Approximate values from a learned model

| crystal | space group | system | theory | result |
|---|---|---|---|---|
| Sb | R3̄m, No. 166 | yttrium dissolved at low concentration | ML-r²SCAN+rVV10 | solution enthalpy referenced to the pure solute element -1.1 eV |
| Fe₄Ni₇P₄Pd | I4mm, No. 107 | - | ML-DFT-r2SCAN | predicted VBM–CBM gap 0.0 eV |